# Values estimated by a neural network

ML-r2SCAN meta-GGA run on V11NiB8 (vanadium nickel boride) in #10 finished: Fermi velocity vF (rms) = 2.28 ×10⁵ m/s
ML-r2SCAN meta-GGA run on Ba8Rh5Ag intermetallic in #62 finished: Fermi velocity vF (rms) = 2.35 ×10⁵ m/s
ML-r2SCAN meta-GGA run on Mo5SiW4 in #123 finished: Fermi velocity vF (rms) = 5.60 ×10⁵ m/s
ML-r2SCAN meta-GGA run on CoPd7Rh4 in P-3m1 finished: Fermi velocity vF (rms) = 3.50 ×10⁵ m/s